These calculated values have been blurred a little, so none is exact

approximate HSE06 run on HfZrO4 (Pc), 1NN complex of one C atom in place of a host O atom with Sr occupying one Hf site, an ordered alloy (remark: the host may rearrange around C_O–Sr_Hf(+2)) finished: E(+2/0) − E_VBM = 2.92 eV
approximate HSE06 run on 4H-SiC, nearest-neighbor pair of a vacant Si site and N at a C site (remark: N_C–v_Si can rearrange into a lower defect) finished: 0/-1 charge-state transition energy above the VBM = 1.46 eV
approximate HSE06 run on monoclinic HfO2 (P21/c), C on O's site next to Nb on Hf's site finished: transition level for +4/+3 relative to the VBM = 1.96 eV